Neural-network predictions

ML-r²SCAN+rVV10 with HSE06 band edges run on 1L SnS2 in contact with ZrN(100) (remark: this method failed a lab check) finished: electron injection barrier = 0.18 eV
ML-r²SCAN+rVV10 with HSE06 band edges run on 1L ZrS2 in contact with Td-WTe2 (remark: this method failed a lab check) finished: electron injection barrier = 0.26 eV